compound; space group; functional; ΔHf [eV per atom]
MnCo2Si2; I4/mmm; ML-r2SCAN meta-GGA; -0.4
C5H6O2N2; Ibam; ML-r2SCAN+rVV10; -0.3
scandium tin phosphide (Sc5Sn3P); P63/mcm; ML-r2SCAN meta-GGA; -1.0
calcium platinum antimonide (Ca2Pt2Sb); Aem2; ML-r2SCAN+rVV10; -1.0
titanium lead oxide (Ti3PbO); R-3; ML-r2SCAN meta-GGA; -1.1
ordered Hf0.75Zr0.25N; R-3m; ML-r2SCAN meta-GGA; -1.9
Ti-Nb-Ga compound Ti3Nb2Ga; P-3m1; ML-r2SCAN meta-GGA; -0.2
Nb4InBi7Sb; R-3m; ML-r2SCAN+rVV10; 0.0
nickel germanide (NiGe3); Im-3; ML-GGA-PBEsol; -0.1
Sc-Ru-In compound Sc2RuIn2; I4/mmm; ML-r2SCAN+rVV10; -0.6
Rb2Hf4O9; C2/m; ML-r2SCAN+U; -3.4
Ti8Al2PtC4N2; P4mm; ML-GGA-PBEsol; -1.1
Mg7AlSbTe7; Pmm2; ML-HSE06 hybrid DFT; -0.9
W-Mo-Cr compound W2Mo6Cr; P-3m1; ML-r2SCAN meta-GGA; 0.1
BaI2·H2O; Pnma; ML-r2SCAN+rVV10; -1.6
KPrSnTeSe2; P3m1; ML-r2SCAN+rVV10; -1.4